Surrogate-model predictions

Formula & Functional & Remark & Result \\
\hline
Fm-3m ErAs(100) on I4/mmm MoSi2(101) & surrogate r2SCAN+rVV10 & - & ideal work of separation (W_sep) 1.8 J m⁻² \\
SiGe(110) (F-43m) covered by HgCdO2(11-1) (C2/m) & surrogate r2SCAN+rVV10 & - & ideal work of separation (W_sep) 2.2 J m⁻² \\
Re(0001) on LaGaO3(100) (orthorhombic perovskite structure) & surrogate r2SCAN+rVV10 & this method failed a lab check: a work of adhesion's change between two substrates & separation work 1.8 J m⁻² \\
ScAl3(110) (Pm-3m) covered by ScSb(100) (Fm-3m) & surrogate r2SCAN+rVV10 & - & ideal work of separation (W_sep) 1.6 J m⁻² \\
Fm-3m HgF2(110) on I4/mmm K2HgO2(001) & surrogate r2SCAN+rVV10 & - & ideal work of separation (W_sep) 0.7 J m⁻² \\
ZrCl2(0001) (R3m) covered by NbSe2(0001) (P6_3/mmc) & surrogate r2SCAN+rVV10 & this method failed a lab check: work of separation & ideal work of separation (W_sep) 0.4 J m⁻² \\
P6/mmm LaGa2(0001) on Fddd TiGe2(010) & surrogate r2SCAN+rVV10 & - & ideal work of separation (W_sep) 2.2 J m⁻² \\
GaN(11-20) (P6_3mc) covered by TaO2(100) (P4_2/mnm) & surrogate r2SCAN+rVV10 & this method failed a lab check: work of separation & ideal work of separation (W_sep) 1.2 J m⁻² \\
P63/mmc Cd(10-10) on Fm-3m K2O(111) & surrogate r2SCAN+rVV10 & this method failed a lab check: work of separation & ideal work of separation (W_sep) 0.5 J m⁻² \\
Al3Sc(111) on top of Y-terminated YB2(11−21) & surrogate r2SCAN+rVV10 & this method has passed no lab check, and failed one on pairs that react & separation work 1.8 J m⁻² \\
Pm-3m TaIr3(110) on Fd-3m LaPt2(111) & surrogate r2SCAN+rVV10 & - & ideal work of separation (W_sep) 4.2 J m⁻² \\
SrMoO4(101) (I4_1/a) covered by Nb2C(100) (Pnma) & surrogate r2SCAN+rVV10 & this method failed a lab check: work of separation & ideal work of separation (W_sep) 1.8 J m⁻² \\
SrZrO3(100) (Pm-3m) covered by Fe3Al(100) (Fm-3m) & surrogate r2SCAN+rVV10 & this method failed a lab check: work of separation & ideal work of separation (W_sep) 2.3 J m⁻² \\
Nb3Pt(111) (Pm-3n) covered by YbPd(111) (Pm-3m) & surrogate r2SCAN+rVV10 & - & ideal work of separation (W_sep) 3.3 J m⁻² \\
Li2S(110) (Fm-3m) covered by Nb4AlC3(0001) (P6_3/mmc) & surrogate r2SCAN+rVV10 & this method failed a lab check: work of separation & ideal work of separation (W_sep) 1.4 J m⁻² \\
Cu2O(110) (Pn-3m) covered by Ir(100) (Fm-3m) & surrogate r2SCAN+rVV10 & this method failed a lab check: work of separation & ideal work of separation (W_sep) 2.8 J m⁻² \\
Cu(001) on top of PtCoO2(01−12) & surrogate r2SCAN+rVV10 & this method has passed no lab check, and failed one on pairs that react & separation work 2.4 J m⁻² \\
ZnS(110) (F-43m) covered by ScPtSb(110) (F-43m) & surrogate r2SCAN+rVV10 & - & ideal work of separation (W_sep) 0.9 J m⁻² \\
F-43m CuI(100) on P-3m1 MgCl2(0001) & surrogate r2SCAN+rVV10 & - & ideal work of separation (W_sep) 0.2 J m⁻² \\
Co(0001) on ZrN(001) (rock salt structure) & surrogate r2SCAN+rVV10 & this method has passed no lab check, and failed one on pairs that react & separation work 2.9 J m⁻² \\
RbLuS2(0001) (R-3m) covered by KZnF3(100) (Pm-3m) & surrogate r2SCAN+rVV10 & - & ideal work of separation (W_sep) 0.3 J m⁻² \\
R-3m AgScO2(01-12) on P63mc BeO(11-20) & surrogate r2SCAN+rVV10 & - & ideal work of separation (W_sep) 1.7 J m⁻² \\
Imm2 SrSi6N8(110) on Pnma BaCu2Se2(001) & surrogate r2SCAN+rVV10 & - & ideal work of separation (W_sep) 1.7 J m⁻² \\
AgAlSe2(101) (I-42d) covered by ScPtSb(110) (F-43m) & surrogate r2SCAN+rVV10 & - & ideal work of separation (W_sep) 1.2 J m⁻² \\
Ni2In3(10-10) (P-3m1) covered by Cu(111) (Fm-3m) & surrogate r2SCAN+rVV10 & - & ideal work of separation (W_sep) 2.7 J m⁻² \\
Ga3PO7(11-20) (R3m) covered by NbP(101) (I4_1md) & surrogate r2SCAN+rVV10 & this method failed a lab check: work of separation & ideal work of separation (W_sep) 2.2 J m⁻² \\
P6/mmm LaCu2(0001) on Fm-3m Ag(100) & surrogate r2SCAN+rVV10 & - & ideal work of separation (W_sep) 2.2 J m⁻² \\
NaBr(110) (Fm-3m) covered by NbIr(101) (P4/mmm) & surrogate r2SCAN+rVV10 & this method failed a lab check: work of separation & ideal work of separation (W_sep) 0.7 J m⁻² \\
HfO2(010) (Pbca) covered by ZrO2(100) (P4_2/nmc) & surrogate r2SCAN+rVV10 & - & ideal work of separation (W_sep) 2.1 J m⁻² \\
Fm-3m Co2MnGa(110) on Pnma PrScO3(100) & surrogate r2SCAN+rVV10 & this method failed a lab check: work of separation & ideal work of separation (W_sep) 2 J m⁻² \\
V(110) (Im-3m) covered by MoP2(010) (Cmc2_1) & surrogate r2SCAN+rVV10 & - & ideal work of separation (W_sep) 4 J m⁻² \\
P-3m1 Ni2In3(10-10) on C2/m ZnV2O6(10-1) & surrogate r2SCAN+rVV10 & this method failed a lab check: work of separation & ideal work of separation (W_sep) 1 J m⁻² \\